# ML estimates for real and hypothetical materials (not calculations)

compound; theory; remark; work of separation [J/m²]
Immm Li2PdO2(001) on P-6m2 TaN(10-11), fit 2; ML-r2SCAN+rVV10; this method failed a lab check; 3.81
NiSb(101̄0) [P6₃/mmc] on top of WC(101̄0) [P6̄m2], coincidence cell 3; ML-r2SCAN+rVV10; this method failed a lab check; 1.96